Properties predicted by machine learning for possibly hypothetical materials (not simulated directly):

Calculations on Fm-3m SrSe(100) on P2/c ZnWO4(010) with ML-r²SCAN+rVV10 with HSE06 band edges yield a hole barrier from SrSe into ZnWO4 of 2.70 eV.

Calculations on a CdBr2(0001) [4H polytype]/CaTiSiO5(100) junction with ML-r²SCAN+rVV10 with HSE06 band edges yield a hole barrier from CdBr2 into CaTiSiO5 of 0.30 eV.

Calculations on I41/a CaWO4(001) on P213 RuSi(110), fit 4 with ML-r²SCAN+rVV10 with HSE06 band edges yield a hole barrier from CaWO4 into RuSi of -4.19 eV.

With ML-r²SCAN+rVV10 with HSE06 band edges, we obtain for a BaSe(100)/BeO(11-20) junction a hole barrier from BaSe into BeO of 3.27 eV.

With ML-r²SCAN+rVV10 with HSE06 band edges, we obtain for a BaH2(001)/SrTe(100) junction a hole barrier from BaH2 into SrTe of -1.16 eV.

With ML-r²SCAN+rVV10 with HSE06 band edges, we obtain for an AlInP2(100) [zincblende (110)]/CuBSe2(101) junction a hole barrier from AlInP2 into CuBSe2 of -0.47 eV.

With ML-r²SCAN+rVV10 with HSE06 band edges, we obtain for an Al2TiO5(010)/Ge2Sb2Te5(0001) junction a hole barrier from Al2TiO5 into Ge2Sb2Te5 of -4.17 eV.

With ML-r²SCAN+rVV10 with HSE06 band edges, we obtain for an Ag3AsSe3(11-20)/CuSbS2(001) junction a hole barrier from Ag3AsSe3 into CuSbS2 of 0.65 eV.

Calculations on a Rb2PtCl6(111)/AgCoO2(0001) junction with ML-r²SCAN+rVV10 with HSE06 band edges yield a hole barrier from Rb2PtCl6 into AgCoO2 of -1.09 eV.

Calculations on a PbClF(001)/NaInSe2(01-12) junction, fit 2 with ML-r²SCAN+rVV10 with HSE06 band edges yield a hole barrier from PbClF into NaInSe2 of -1.47 eV.

Calculations on a CaS(100)/Ge(111) junction with ML-r²SCAN+rVV10 with HSE06 band edges yield a hole barrier from CaS into Ge of -2.52 eV.

With ML-r²SCAN+rVV10 with HSE06 band edges, we obtain for a LiAlGe(110)/BaSnO3(110) junction a hole barrier from LiAlGe into BaSnO3 of 3.37 eV.

Calculations on Fm-3m BaF2(110) on Ia-3 Gd2O3(110) with ML-r²SCAN+rVV10 with HSE06 band edges (remark: 4f levels left out) yield a hole barrier from BaF2 into Gd2O3 of -3.09 eV.

Calculations on a Na2Se(111)/monoclinic Ga2O3(100) junction with ML-r²SCAN+rVV10 with HSE06 band edges yield a hole barrier from Na2Se into Ga2O3 of 2.53 eV.

With ML-r²SCAN+rVV10 with HSE06 band edges, we obtain for a CrBr3(0001)/CdTe(110) junction a hole barrier from CrBr3 into CdTe of -1.90 eV.

Calculations on a NaBr(100)/CuInSe2(101) junction with ML-r²SCAN+rVV10 with HSE06 band edges yield a hole barrier from NaBr into CuInSe2 of -1.99 eV.

With ML-r²SCAN+rVV10 with HSE06 band edges, we obtain for a SmSI(0001)/ScPdSb(110) junction (remark: 4f levels left out) a hole barrier from SmSI into ScPdSb of -2.88 eV.

With ML-r²SCAN+rVV10 with HSE06 band edges, we obtain for a Te(10-10)/GaAs(111)B junction, fit 2 a hole barrier from Te into GaAs of 0.08 eV.

With ML-r²SCAN+rVV10 with HSE06 band edges, we obtain for a Pb2ZrTiO6(110) [perovskite (100)]/Ca3VN3(100) junction a hole barrier from Pb2ZrTiO6 into Ca3VN3 of -2.14 eV.

Calculations on a Li2ZrF6(10-11)/MoSe2(0001) junction with ML-r²SCAN+rVV10 with HSE06 band edges yield a hole barrier from Li2ZrF6 into MoSe2 of -6.13 eV.

Calculations on F-43m BN(110) on F-43m AlP(100) with ML-r²SCAN+rVV10 with HSE06 band edges yield a hole barrier from BN into AlP of -1.80 eV.

Calculations on a SrGa4O7(100)/Al4C3(0001) junction with ML-r²SCAN+rVV10 with HSE06 band edges yield a hole barrier from SrGa4O7 into Al4C3 of -2.29 eV.

With ML-r²SCAN+rVV10 with HSE06 band edges, we obtain for P-3m1 MgCl2(0001) on P-31m SrSb2O6(11-20) a hole barrier from MgCl2 into SrSb2O6 of -0.16 eV.

With ML-r²SCAN+rVV10 with HSE06 band edges, we obtain for a LiTa3O8(010)/RbSmS2(10-11) junction (remark: 4f levels left out) a hole barrier from LiTa3O8 into RbSmS2 of -2.58 eV.

With ML-r²SCAN+rVV10 with HSE06 band edges, we obtain for a CsN3(110)/GaAs(111)A junction, fit 3 a hole barrier from CsN3 into GaAs of -1.57 eV.

Calculations on Pnnm InS(010) on Pn-3m Cu2O(110) with ML-r²SCAN+rVV10 with HSE06 band edges yield a hole barrier from InS into Cu2O of -0.49 eV.

With ML-r²SCAN+rVV10 with HSE06 band edges, we obtain for a Ba2ZnN2(110)/X1-Nd2SiO5(010) junction (remark: 4f levels left out) a hole barrier from Ba2ZnN2 into Nd2SiO5 of 2.91 eV.

Calculations on a MgTi2O5(110)/CuInTe2(110) junction with ML-r²SCAN+rVV10 with HSE06 band edges yield a hole barrier from MgTi2O5 into CuInTe2 of -3.25 eV.

Calculations on a BaF2(111)/ScNbO4(010) junction with ML-r²SCAN+rVV10 with HSE06 band edges yield a hole barrier from BaF2 into ScNbO4 of -2.21 eV.

With ML-r²SCAN+rVV10 with HSE06 band edges, we obtain for I-42d MgGeAs2(001) on Pn-3m SiC2N4(100), fit 2 a hole barrier from MgGeAs2 into SiC2N4 of 1.93 eV.

Calculations on an AgAlSe2(110)/Si(100) junction, fit 2 with ML-r²SCAN+rVV10 with HSE06 band edges yield a hole barrier from AgAlSe2 into Si of -1.03 eV.

With ML-r²SCAN+rVV10 with HSE06 band edges, we obtain for a Li2ZrF6(10-11)/hexagonal MoTe2(0001) junction a hole barrier from Li2ZrF6 into MoTe2 of -6.37 eV.